Estimates for ideal, clean interfaces

P63/mmc Tb(10-10) on I4/mcm Ta2B(001) | ML-estimated r2SCAN+rVV10 | work of separation: 3.71 J/m²
C2/c Cu6Sn5(100) on Fm-3m Pb(110) | ML-estimated r2SCAN+rVV10 | work of separation: 1.31 J/m²
P-62m Pd2Si(10-10) on I-42d MgGeAs2(110) | ML-estimated r2SCAN+rVV10 (remark: this method failed a lab check: work of separation) | work of separation: 1.67 J/m²
SrNiF6(11-20)/AgBr(100) | ML-estimated r2SCAN+rVV10 | work of separation: 0.65 J/m²
Nb(110) on YB2(10−11) (aluminium diboride structure) | ML-estimated r2SCAN+rVV10 (remark: this method has passed no lab check, and failed one on pairs that react) | work of separation: 3.16 J/m²
Zr(0001)/AlInAs2(112) [zincblende (110)] | ML-estimated r2SCAN+rVV10 (remark: this method failed a lab check: work of separation) | work of separation: 2.41 J/m²
fcc Co(100)/ZrB2(0001) | ML-estimated r2SCAN+rVV10 | work of separation: 5.14 J/m²
LaZn(110)/Mo3B2(201) | ML-estimated r2SCAN+rVV10 | work of separation: 3.04 J/m²
NbO(110)/RbI(110) | ML-estimated r2SCAN+rVV10 (remark: this method failed a lab check: work of separation) | work of separation: 0.54 J/m²
NbRu(101)/BaMoO3(100) | ML-estimated r2SCAN+rVV10 | work of separation: 3.07 J/m²
Ca3GeO(121)/SnO2(110) | ML-estimated r2SCAN+rVV10 | work of separation: 1.96 J/m²
VNi3(101)/PbZrO3(001) | ML-estimated r2SCAN+rVV10 (remark: this method failed a lab check: work of separation) | work of separation: 2.27 J/m²
Mo2C(101)/Li(110) | ML-estimated r2SCAN+rVV10 | work of separation: 2.47 J/m²
HoMg(110)/NdCd(111) | ML-estimated r2SCAN+rVV10 | work of separation: 1.98 J/m²
Fm-3m YH2(110) on Pbcn Mo2C(010) | ML-estimated r2SCAN+rVV10 | work of separation: 2.81 J/m²
Ag2ZnSnS4(001)/K3AuO(100) | ML-estimated r2SCAN+rVV10 | work of separation: 0.88 J/m²
RuSi(110)/LiC(101) | ML-estimated r2SCAN+rVV10 | work of separation: 1.37 J/m²
TaSe3(001)/CuAu(101) | ML-estimated r2SCAN+rVV10 | work of separation: 1.03 J/m²
Sn(101)/Mg2GeO4(111) | ML-estimated r2SCAN+rVV10 (remark: this method failed a lab check: work of separation) | work of separation: 1.59 J/m²
P63/mmc Ti2GaC(0001) on P63mc GaN(10-10) | ML-estimated r2SCAN+rVV10 (remark: this method failed a lab check: work of separation) | work of separation: 4.04 J/m²
NiAl(110) deposited on SiO2(101) (α-cristobalite structure) | ML-estimated r2SCAN+rVV10 (remark: this method failed a lab check: a work of adhesion's change between two substrates) | work of separation: 0.24 J/m²
Bi(0001) deposited on O-terminated PtCoO2(0001) (delafossite structure) | ML-estimated r2SCAN+rVV10 (remark: this method has passed no lab check, and failed one on pairs that react) | work of separation: 1.51 J/m²
Pt2Ge3(001)/La2O2S(0001) | ML-estimated r2SCAN+rVV10 (remark: this method failed a lab check: work of separation) | work of separation: 1.05 J/m²
NiAl(110)/Ge3N4(10-10) | ML-estimated r2SCAN+rVV10 (remark: this method failed a lab check: work of separation) | work of separation: 2.35 J/m²
Na(110)/Cu2ZnSiTe4(110) | ML-estimated r2SCAN+rVV10 (remark: this method failed a lab check: work of separation) | work of separation: 0.96 J/m²
P63/mmc Ta2GaC(0001) on I41/a SrZnF4(101) | ML-estimated r2SCAN+rVV10 (remark: this method failed a lab check: work of separation) | work of separation: 2.02 J/m²
TiB(001)/AlInAs2(001) [zincblende (100)] | ML-estimated r2SCAN+rVV10 (remark: this method failed a lab check: work of separation) | work of separation: 2.65 J/m²
CoGe(001)/PtGe2(010) | ML-estimated r2SCAN+rVV10 | work of separation: 2.85 J/m²
Hf3AlN(021)/HoAs(100) | ML-estimated r2SCAN+rVV10 | work of separation: 2.08 J/m²
Fd-3m LuIr2(111) on P63/mmc Zr2N2S(0001) | ML-estimated r2SCAN+rVV10 (remark: this method failed a lab check: work of separation) | work of separation: 2.37 J/m²
ZrSi2(010)/TiSe2(0001) | ML-estimated r2SCAN+rVV10 | work of separation: 1.86 J/m²
HfC(100)/Nb2Se(100) | ML-estimated r2SCAN+rVV10 | work of separation: 2.15 J/m²